Machine-learning estimates, not calculations

Within surrogate HSE06, the 1NN complex of Nb substituting for Ge with Ga at a site normally held by Ge in germanium is found to have an equilibrium binding energy at mid-gap of 0.49 eV. One F atom in place of a host N atom and interstitial Ga on neighbouring sites in wurtzite GaN was studied in ML-HSE06, where its binding energy of the pair in charge state +3 equals 0.29 eV. Ga at a site normally held by La and an extra H atom between lattice sites on neighbouring sites in hexagonal La2O3 was studied in ML-predicted HSE06, where its binding energy when E_F lies at mid-gap equals 0.65 eV. Ag substituting for Si paired with Al in place of one Si atom in diamond cubic Si [Fd-3m] was studied in estimated HSE06, where its binding energy (positive if they attract) (between neutral defects) equals 1.37 eV. Mg substituting for Si as a nearest neighbour of Sn occupying one Si site in β-Si3N4 was studied in estimated HSE06, where its reaction energy gain for Mg_Si(0) + Sn_Si(0) → Mg_Si–Sn_Si(0) equals 0.33 eV. The Be vacancy paired with an extra C atom between lattice sites at nearest-neighbour distance in wurtzite BeO [P63mc] was studied in ML-estimated HSE06, where its binding energy for E_F pinned at the conduction band's bottom equals -1.22 eV. Within ML-estimated HSE06, Re substituting for Zr as a nearest neighbour of one N atom in place of a host O atom in monoclinic ZrO2 [P21/c] is found to have a pair binding energy at total charge +1 of 1.18 eV. Within ML-predicted HSE06, the Li_i defect with Si at a site normally held by Zn as its nearest neighbour in wurtzite ZnO [P63mc] is found to have a binding energy for all-neutral constituents of -1.03 eV. Br on O's site next to interstitial Cu in quartz-type GeO2 was studied in ML-HSE06, where its binding energy in the neutral charge state equals 2.42 eV. Within estimated HSE06, a nearest-neighbor pair of Si substituting for O and Al in place of one Ti atom in antiferrodistortive SrTiO3 is found to have a stabilization energy of the pair in Al_Ti(-1) + Si_O(0) → Al_Ti–Si_O(-1) of 0.34 eV. Hf at a site normally held by Sn and the N_O substitutional defect side by side in rutile SnO2 [P42/mnm] was studied in surrogate HSE06, where its binding energy in the neutral charge state equals -0.2 eV. Within ML-estimated HSE06, Li on the Zr sublattice directly beside one Al atom in place of a host Hf atom in HfZrO4 [Pc] (an ordered alloy) is found to have a binding energy of the complex formed via Al_Hf(0) + Li_Zr(0) → Al_Hf–Li_Zr(0) of 1.33 eV.